# Estimates from a network trained on simulations for materials that may not exist (not calculations)

HfCu2 (P63/mmc, hexagonal) was studied in ML-DFT (r2SCAN), where its plasma frequency equals 3.4 eV.

MgSc12Zn3Ga16 (C2/m, monoclinic) was studied in ML-DFT (r2SCAN), where its plasma frequency equals 2.9 eV.

Within ML-DFT (r2SCAN), Cu6AuAl (P-6m2) is found to have a plasma frequency of 6.9 eV.

YMnTe3 (P2, monoclinic) was studied in ML-DFT (r2SCAN), where its plasma frequency equals 1.6 eV.

Sr3Ga3Si (C2/m, monoclinic) was studied in ML-DFT (r2SCAN), where its plasma frequency equals 2.4 eV.

TiPtPd2Zn (P21/m, monoclinic) was studied in ML-DFT (r2SCAN), where its plasma frequency equals 3.2 eV.

Within ML-DFT (r2SCAN), LaY3ZrHgIr3 (R32, rhombohedral) is found to have a plasma frequency of 2.9 eV.

Ca6In2Te (P21/c) was studied in ML-DFT (r2SCAN), where its plasma frequency equals 1.5 eV.

Mg3NiSb (R3m, rhombohedral) was studied in ML-r²SCAN+rVV10, where its plasma frequency equals 3.9 eV.

Ti2Pd3Ir3 (Pmmm) was studied in ML-DFT (r2SCAN), where its plasma frequency equals 4.5 eV.

Within ML-DFT (r2SCAN), Tc3Co4Si (I4/mmm, tetragonal) is found to have a plasma frequency of 3.5 eV.

Ti20Fe15Co3Pt2 (C2/m) was studied in ML-DFT (r2SCAN), where its plasma frequency equals 3.0 eV.

Zr16Al7ZnGa48 (P31m, trigonal) was studied in ML-DFT (r2SCAN), where its plasma frequency equals 3.0 eV.

Within ML-DFT (r2SCAN), Pd4AgSn (C2/m) is found to have a plasma frequency of 6.0 eV.

Bi3SnSe6 (P21/m, monoclinic) was studied in ML-r²SCAN+rVV10, where its plasma frequency equals 1.2 eV.

Within ML-DFT (r2SCAN), Sc2PtSi6 (Cmmm, orthorhombic) is found to have a plasma frequency of 4.5 eV.

Within ML-DFT (r2SCAN), YAlFeCo4NiRh (P-4m2, tetragonal) is found to have a plasma frequency of 3.8 eV.

SrCaGaCu (Pbcn) was studied in ML-DFT (r2SCAN), where its plasma frequency equals 2.6 eV.

Within ML-r²SCAN+rVV10, Sm4RhAgGe2 (P-6m2) is found to have a plasma frequency of 2.4 eV.

Within ML-DFT (r2SCAN), MgNi2Sb (Fm-3m) is found to have a plasma frequency of 5.7 eV.

Within ML-DFT (r2SCAN), Mn6Ni2CN (R-3m, rhombohedral) is found to have a plasma frequency of 2.3 eV.

Hf10Co18B3P6Pb3 (P-4m2, tetragonal) was studied in ML-DFT (r2SCAN), where its plasma frequency equals 2.1 eV.

ZrPd5Au2 (Pbam, orthorhombic) was studied in ML-DFT (r2SCAN), where its plasma frequency equals 3.7 eV.

Ti4CuBeAl2 (I-42m, tetragonal) was studied in ML-DFT (r2SCAN), where its plasma frequency equals 2.5 eV.

Within ML-DFT (r2SCAN), NiSb2 (C2/m) is found to have a plasma frequency of 4.7 eV.

Within ML-DFT (r2SCAN), ordered ScSe0.5S0.5 (Fdd2, orthorhombic) is found to have a plasma frequency of 1.7 eV.

Within ML-DFT (r2SCAN), MgZr2Zn5IrPt2 (R3m, rhombohedral) is found to have a plasma frequency of 3.3 eV.

Within ML-DFT (r2SCAN), Hf6Nb3Co4Ru2Au (P1, triclinic) is found to have a plasma frequency of 2.2 eV.

Within ML-DFT (r2SCAN), Hf2Cu2Sn (P4/mbm) is found to have a plasma frequency of 2.6 eV.

Mo4InC2Sb (C2/m, monoclinic) was studied in ML-DFT (r2SCAN), where its plasma frequency equals 3.8 eV.

Within ML-DFT (r2SCAN), Fe5Ir2Ga (P4/mmm) is found to have a plasma frequency of 4.8 eV.

Within ML-DFT (r2SCAN), NbV6CoSi6Ni2 (R3m, rhombohedral) is found to have a plasma frequency of 1.5 eV.